Learned estimates of DFT results.

With ML-r²SCAN+rVV10 with HSE06 band edges, we obtain for the baddeleyite-type HfO2(001)/CuAu(101) interface an n-type Schottky barrier height of 1.91 eV.

With ML-r²SCAN+rVV10 with HSE06 band edges, we obtain for the LaOBr(001)/Rh(111) interface an n-type Schottky barrier height of 1.69 eV.

With ML-r²SCAN+rVV10 with HSE06 band edges, we obtain for the Nb2O5(110)/NiAl(110) interface an n-type Schottky barrier height of 0.69 eV.

With ML-r²SCAN+rVV10 with HSE06 band edges, we obtain for Pt(001) on Mg2SiO4(100) (olivine structure) an n-type Schottky barrier height of 4.13 eV.

With ML-r²SCAN+rVV10 with HSE06 band edges, we obtain for W(110) on KBr(001) (rock salt structure) an n-type Schottky barrier height of 1.99 eV.

With ML-r²SCAN+rVV10 with HSE06 band edges, we obtain for V(110) on ZrO2-ended BaZrO3(001) (cubic perovskite structure) an n-type Schottky barrier height of 0.71 eV.

Calculations on the quartz-type SiO2(0001)/Ag(111) interface with ML-r²SCAN+rVV10 with HSE06 band edges yield an n-type Schottky barrier height of 2.22 eV.

With ML-r²SCAN+rVV10 with HSE06 band edges, we obtain for the NaTaO3(001)/Ru(0001) interface an n-type Schottky barrier height of 0.49 eV.

Calculations on Mg(0001) on LaPO4(010) (monazite structure) with ML-r²SCAN+rVV10 with HSE06 band edges yield an n-type Schottky barrier height of 2.39 eV.

Calculations on the NaCl(001)/W(110) interface with ML-r²SCAN+rVV10 with HSE06 band edges yield an n-type Schottky barrier height of 2.62 eV.

Calculations on the ZrO2-terminated BaZrO3(001)/Ca(111) interface with ML-r²SCAN+rVV10 with HSE06 band edges yield an n-type Schottky barrier height of 0.07 eV.

Calculations on the Zr-terminated CaZrO3(010)/TiAl(101) interface with ML-r²SCAN+rVV10 with HSE06 band edges yield an n-type Schottky barrier height of 1.56 eV.

Calculations on the Bi2O3(010)/Pt(111) interface with ML-r²SCAN+rVV10 with HSE06 band edges yield an n-type Schottky barrier height of 1.75 eV.

With ML-r²SCAN+rVV10 with HSE06 band edges, we obtain for the YAlO3(100)/K(110) interface an n-type Schottky barrier height of 2.21 eV.

With ML-r²SCAN+rVV10 with HSE06 band edges, we obtain for NiAl(110) on BeO(11−20) (wurtzite structure) an n-type Schottky barrier height of 4.97 eV.

With ML-r²SCAN+rVV10 with HSE06 band edges, we obtain for Sn(100) on PbF2(110) (fluorite structure) an n-type Schottky barrier height of 2.25 eV.

Calculations on the CaO(110)/CuPd(110) interface with ML-r²SCAN+rVV10 with HSE06 band edges yield an n-type Schottky barrier height of 2.59 eV.

Calculations on RuAl(110) on LiTaO3(11−20) (lithium niobate structure) with ML-r²SCAN+rVV10 with HSE06 band edges yield an n-type Schottky barrier height of 1.49 eV.

With ML-r²SCAN+rVV10 with HSE06 band edges, we obtain for the CaWO4(001)/Na(110) interface an n-type Schottky barrier height of 0.43 eV.

With ML-r²SCAN+rVV10 with HSE06 band edges, we obtain for CuAu(101) on ThO2(111) (fluorite structure) an n-type Schottky barrier height of 2.87 eV.

Calculations on the ScN(001)/Au(111) interface with ML-r²SCAN+rVV10 with HSE06 band edges yield an n-type Schottky barrier height of 0.18 eV.

Calculations on Pb(111) on NaTaO3(010) (orthorhombic perovskite structure) with ML-r²SCAN+rVV10 with HSE06 band edges yield an n-type Schottky barrier height of 0.54 eV.

With ML-r²SCAN+rVV10 with HSE06 band edges, we obtain for the β-gallia-type Ga2O3(010)/Tl(0001) interface an n-type Schottky barrier height of 1.15 eV.

Calculations on Ag(001) on LiTaO3(11−20) (lithium niobate structure) with ML-r²SCAN+rVV10 with HSE06 band edges yield an n-type Schottky barrier height of 1.14 eV.